HfNiZn [P1, No. 1] by ML-r2SCAN meta-GGA => cohesive energy including spin-orbit coupling 4.4 eV atom⁻¹
Sr2Ag3Sn2 [C2/m, No. 12] by ML-r2SCAN meta-GGA => ε_2^inter(3 eV) 9